## NaZr8Al2Sn4N4 in No. 6
ML-r2SCAN results
shear modulus: 48.1 GPa

## Cu (001) coating on β-YF3-type YF3 (010)
ML-r2SCAN+rVV10 with HSE06 band edges results
electron barrier: 3.67 eV